Estimates for ideal, clean interfaces

Formula & Theory & Remark & Work of separation [J/m²] \\
\hline
Pm-3m PrCd(110) on Fm-3m HfN(100) & estimated r2SCAN+rVV10 & - & 1.9 \\
B2 ErMg (110)/MAX-phase Ti$_2$GaN (0001) junction & estimated r2SCAN+rVV10 & - & 3.15 \\
Os (0001)/Li$_2$CO$_3$ (001) stack & estimated r2SCAN+rVV10 & this method failed a lab check: a work of adhesion's change between two substrates & 0.46 \\
Os (0001)/InTaO$_4$ (−111) stack & estimated r2SCAN+rVV10 & this method failed a lab check: a work of adhesion's change between two substrates & 1.55 \\
R3m NiS(11-20) on P63mc PbI2(0001) & estimated r2SCAN+rVV10 & this method failed a lab check: work of separation & 0.27 \\
trigonal IrGe$_4$ (10-11)/cubic GaN (100) junction & estimated r2SCAN+rVV10 & this method failed a lab check: work of separation & 3.42 \\
tetragonal Nb$_5$Ge$_3$ (101)/cubic HoTl (110) junction & estimated r2SCAN+rVV10 & - & 2.77 \\
Cmcm KCuO2(010) on P-3m1 SrZn2As2(10-11) & estimated r2SCAN+rVV10 & - & 0.3 \\
fcc Pt (111)/hexagonal TlInS$_2$ (0001) junction & estimated r2SCAN+rVV10 & this method failed a lab check: work of separation & 1.17 \\
Heusler Co$_2$MnSn (110)/tetragonal AlGaAs$_2$ (112) [zincblende (110)] junction & estimated r2SCAN+rVV10 & this method failed a lab check: work of separation & 1.88 \\
Sr (111)/YSi (010) stack & estimated r2SCAN+rVV10 & this method has passed no lab check, and failed one on pairs that react & 1.15 \\
fcc Pb (100)/hexagonal AlB$_2$ (0001) junction & estimated r2SCAN+rVV10 & - & 1.25 \\
Fm-3m CsF(110) on Pbcn MgTe2O5(110) & estimated r2SCAN+rVV10 & - & 0.72 \\
CrB-type TaB (010)/cubic Mo$_3$Ge (100) junction & estimated r2SCAN+rVV10 & - & 5.15 \\
P6/mmm CoSn(20-21) on Pnma SrCaSn(100) & estimated r2SCAN+rVV10 & this method failed a lab check: work of separation & 1.29 \\
monoclinic Sr$_2$Ru$_3$O$_{10}$ (10-1)/tetragonal CuAlS$_2$ (101) junction & estimated r2SCAN+rVV10 & this method failed a lab check: work of separation & 1.49 \\
hexagonal MoN (11-20)/hexagonal Zr (0001) junction & estimated r2SCAN+rVV10 & - & 4.7 \\
Pm-3m LaMg(110) on Cmce CoGe2(111) & estimated r2SCAN+rVV10 & - & 2.57 \\
cubic LaTe (100)/tetragonal Ba$_4$Sb$_2$O (001) junction & estimated r2SCAN+rVV10 & this method failed a lab check: work of separation & 0.52 \\
cubic LaPb$_3$ (110)/sillenite Bi$_{12}$GeO$_{20}$ (110) junction & estimated r2SCAN+rVV10 & this method failed a lab check: work of separation & 1.57 \\
P3121 IrGe4(10-11) on Cmcm BaPd(111) & estimated r2SCAN+rVV10 & - & 1.75 \\
Sr (001)/Mo$_2$N (100) stack & estimated r2SCAN+rVV10 & this method has passed no lab check, and failed one on pairs that react & 1.5 \\
Pnma NiGe(001) on Pm-3m Fe4N(100) & estimated r2SCAN+rVV10 & - & 3.39 \\
tetragonal V$_3$B$_2$ (110)/TaN (10-11) [P-6m2] junction & estimated r2SCAN+rVV10 & - & 5.75 \\
Pnma SrNbO3(010) on P63/mmc Cd(10-10) & estimated r2SCAN+rVV10 & - & 1.14 \\
body-centered tetragonal In (110)/monoclinic AlNbO$_4$ (001) junction & estimated r2SCAN+rVV10 & this method failed a lab check: work of separation & 0.32 \\
cubic HfRu (110)/bcc V (110) junction & estimated r2SCAN+rVV10 & - & 4.71 \\
α-Pt$_2$Si (100)/cubic Mg$_3$NF$_3$ (100) junction & estimated r2SCAN+rVV10 & this method failed a lab check: work of separation & 1.31 \\
C15 NdMg$_2$ (110)/rhombohedral B$_6$As (10-11) junction & estimated r2SCAN+rVV10 & this method failed a lab check: work of separation & 2.99 \\
tetragonal CaO$_2$ (001)/cubic Li$_3$Sb (100) junction & estimated r2SCAN+rVV10 & - & 1.09 \\
cubic DyH$_2$ (111)/trigonal Ac$_2$O$_3$ (01-11) junction & estimated r2SCAN+rVV10 & this method failed a lab check: work of separation & 0.91 \\
anti-ThCr2Si2-type La$_2$BiO$_2$ (101)/WC-type MoP (10-11) junction & estimated r2SCAN+rVV10 & - & 1.69 \\